ML estimates (not first-principles results).

[ML-DFT-r2SCAN] Co/SiGe(110) interface: interfacial energy = 1.12 J/m^2
[ML-DFT-r2SCAN] VSb2 on Ga2AsSb(001): interfacial energy = 0.74 J/m^2
[ML-DFT-r2SCAN] V3Rh/AlAs(001) interface: interfacial energy = 1.12 J/m^2
[ML-DFT-r2SCAN] Sr on Ga2AsSb(110): interfacial energy = -2.41 J/m^2
[ML-DFT-r2SCAN] HfGe2 on BAs(001): interfacial energy = 0.64 J/m^2
[ML-DFT-r2SCAN] HfH2/SiGe(001) interface: interfacial energy = 0.99 J/m^2
[ML-DFT-r2SCAN] CoSi2/diamond(001) interface: interfacial energy = 3.83 J/m^2
[ML-DFT-r2SCAN] NiSi on InAlP2(110): interfacial energy = 1.29 J/m^2
[ML-DFT-r2SCAN] PdTe/CdSe(0001) interface: interfacial energy = 0.51 J/m^2
[ML-DFT-r2SCAN] NiGe on H-terminated diamond(001): interfacial energy = 1.55 J/m^2
[ML-DFT-r2SCAN] Hf3Si2/SiGe(110) interface: interfacial energy = 1.05 J/m^2
[ML-DFT-r2SCAN] ZrMo2/InP(001) interface: interfacial energy = -0.45 J/m^2